Within ML-r2SCAN+rVV10, Be(0001) on HfC(110) (rock salt structure) (remark: this method failed a lab check) is found to have an interface separation energy of 3.95 J/m2.
amorphous Ge11Ga5Si84 was studied in ML-r2SCAN with HSE06's shift (remark: a learned potential made the glass; this method failed a lab check), where its estimated Tauc bandgap E$_g$ equals 1.29 eV.
Within ML-r2SCAN+rVV10, a (001)-oriented surface of Sb$_6$Pt$_3$Te$_2$S$_3$ (space group P2$_1$/m, #11) is found to have a WF of 4.90 eV.
Within ML-r2SCAN with HSE06's shift, In$_2$O$_3$–Al$_2$O$_3$ glass (51 mol% In$_2$O$_3$, 49 mol% Al$_2$O$_3$) (remark: a learned potential made the glass; this method failed a lab check) is found to have an estimated Tauc bandgap E$_g$ of 3.04 eV.
the 1L PtSe$_2$/IrO$_2$ (110) interface was studied in ML-r2SCAN+rVV10 with HSE06 band edges (remark: this method failed a lab check), where its E$_c$ − E$_F$ at the interface equals 1.06 eV.
Within ML-r²SCAN, Ag3PdO2F6 (space group P1) is found to have an estimated VBM–CBM gap of 0.23 eV.
Cs3MoO5 (space group P-3m1) was studied in ML-r2SCAN+U, where its shear modulus of elasticity equals 9.2 GPa.
LaPd$_6$Al$_4$ (space group P-6m2, #187) was studied in ML-r²SCAN, where its plasma energy equals 3.83 eV.
the GaSb–Al$_{0.25}$Ga$_{0.75}$Sb heterointerface, (001) orientation, at the in-plane lattice constant of AlSb was studied in ML-HSE06+SOC (remark: this method failed a lab check), where its valence band offset ΔE$_v$ (positive if lower in Al$_{0.25}$Ga$_{0.75}$Sb) equals 0.13 eV.
Mg$_3$Ti$_2$O$_7$ (space group Cmc2$_1$, #36) was studied in ML-r²SCAN (remark: without LO-TO splitting), where its ω$_{max}$(Γ) equals 793 1/cm.
Within ML-r2SCAN+rVV10, R3m InSe(0001) on Fm-3m Cu(110) (remark: this method failed a lab check) is found to have a work of separation per unit area of 0.95 J/m2.
Within ML-r2SCAN with HSE06 band edges, a F$_{\mathrm{O}}$ center in AgMgVO$_4$ (space group Pnma, #62) (remark: further charges may be stable) is found to have a (0/1−) charge transition level above the VBM of 3.62 eV.
Within ML-r2SCAN+rVV10 with HSE06 band edges, Li(110) on CaO(001) (rock salt structure) is found to have an E$_c$ − E$_F$ at the interface of 1.35 eV.
Within ML-r²SCAN, RaSr$_2$In$_4$Sn$_2$O$_{14}$ (space group P-1, #2) is found to have a m$_h$* of 4.0 m_e.
Within ML-r2SCAN+rVV10, AgMg(110) on MgF2(100) (rutile structure) (remark: this method failed a lab check) is found to have an interface separation energy of 0.47 J/m2.
Within ML-r2SCAN+rVV10, BaIn$_3$ (space group C2/m, #12) is found to have an estimated VBM–CBM gap of 0.00 eV.
Within ML-r2SCAN+U and HSE06, LaCr(AsO$_4$)$_2$ (space group P1, #1) is found to have an optical dielectric constant of 3.48.
ordered W$_{0.5}$Mo$_{0.5}$O$_2$ (space group Cmmm, #65) (at 300 kelvin) was studied in ML-r2SCAN+U, where its lattice thermal conductivity κ$_l$ in the absence of isotopic disorder equals 41 W/m-K.
Within ML-r²SCAN, a (0001)-oriented surface of Al$_2$B$_5$ (space group P-3m1, #164) is found to have a surface energy σ of 1.05 J/m2.
Within ML-r2SCAN+rVV10, MgPd (100) on Ta$_2$C (01-11) (remark: this method failed a lab check) is found to have a work of separation per unit area of 3.68 J/m2.
RbYGeO$_3$ (space group P-1, #2) was studied in ML-r²SCAN, where its ΔH$_f$ equals -2.48 eV atom⁻¹.
Within ML-r2SCAN+rVV10 with HSE06 band edges, P42/mnm MgF2(101) on P-31m CaSb2O6(10-12), fit 2 is found to have a valence band offset ΔE$_v$ (positive if lower in CaSb$_2$O$_6$) of -1.65 eV.
ErCoSn (space group Pnma, #62) was studied in ML-r²SCAN, where its shear modulus of elasticity equals 50 GPa.
Within ML-r2SCAN+rVV10, RbZnInAs2Se6 (space group Cmcm) is found to have a m$_h$* of 1.12 m_e.